Surrogate-model predictions

estimated r²SCAN+rVV10 run on P-6m2 WC(10-11) on R-3m KSmS2(0001) (remark: this method failed a lab check: work of separation) finished: work of separation = 0.37 J/m²
estimated r²SCAN+rVV10 run on hexagonal Hf5Si3(0001) with a WC-type zirconium monotelluride (11-20) overlayer finished: work of separation = 2.7 J/m²
estimated r²SCAN+rVV10 run on orthorhombic titanium monosilicide (210) with a rock-salt neodymium monotelluride (100) overlayer finished: work of separation = 1.3 J/m²
estimated r²SCAN+rVV10 run on orthorhombic YCuS2(101) with an α-Li3N(10-10) overlayer finished: work of separation = 1.08 J/m²
estimated r²SCAN+rVV10 run on cubic lanthanum antimonide (100) with an α-MoGe2(101) overlayer finished: work of separation = 1.61 J/m²
estimated r²SCAN+rVV10 run on tetragonal palladium sulfide (001) with a cubic cadmium telluride (100) overlayer finished: work of separation = 0.9 J/m²
estimated r²SCAN+rVV10 run on cubic yttrium monoselenide (100) with a L10 NbIr(101) overlayer finished: work of separation = 2.03 J/m²
estimated r²SCAN+rVV10 run on Pnma Ni2Ge(001) on Pm-3m ZrIr3(100) finished: work of separation = 4.47 J/m²
estimated r²SCAN+rVV10 run on hexagonal scandium oxysulfide (0001) with a trigonal SrMg2N2(0001) overlayer finished: work of separation = 1.75 J/m²
estimated r²SCAN+rVV10 run on Fm-3m Fe3Si(110) on I41/a SrZnF4(001) (remark: this method failed a lab check: work of separation) finished: work of separation = 1.16 J/m²
estimated r²SCAN+rVV10 run on α-Ti3AlC2(0001) with a marcasite-type nickel diantimonide (110) overlayer finished: work of separation = 3.69 J/m²
estimated r²SCAN+rVV10 run on cubic indium phosphide (111)A with a tetragonal FeNi(101) overlayer (remark: this method failed a lab check: work of separation) finished: work of separation = 2.23 J/m²